La<sub>2</sub>Pd<sub>3</sub>Zn<sub>4</sub>Al (P-4m2) was studied in ML-r²SCAN, where its plasma frequency equals 4.27 eV.

Ho<sub>6</sub>Zr<sub>6</sub>TaMnBi<sub>4</sub> (Pmma) was studied in ML-r²SCAN+rVV10, where its plasma frequency equals 2.09 eV.

Within ML-r²SCAN, KAg<sub>9</sub>Zn<sub>2</sub> (I4<sub>1</sub>/amd) is found to have a ρ(300 K) of 10.1 μΩ cm.

SnO<sub>2</sub>-Sc<sub>2</sub>O<sub>3</sub>-WO<sub>3</sub> glass (molar ratio 77.2:8.7:14.1) was studied in ML-r²SCAN with HSE06's shift (remark: a learned potential made the glass; this method failed a lab check), where its predicted optical band gap (Tauc) equals 3.35 eV.